* Ba3Mg6Mn3In2Ir in P21: ML-r2SCAN ν 0.265